# Output of a DFT surrogate for materials that may not exist

Formula & Space group & Theory & Result \\
\hline
weberite-type Y$_3$TaO$_7$ & C222$_1$, no. 20 & ML-HSE & electronic permittivity 3.91 \\
Na$_2$NiS$_2$ & Cmc2$_1$, no. 36 & ML-r2SCAN and r2SCAN+rVV10 & electronic permittivity 5.59 \\
Ge$_4$Si$_5$O$_{18}$ & C2/c, no. 15 & ML-r²SCAN & electronic permittivity 2.49 \\
Zr$_3$MoN$_6$ & Cmc2$_1$, no. 36 & ML-r²SCAN & electronic permittivity by r2SCAN 9.1 \\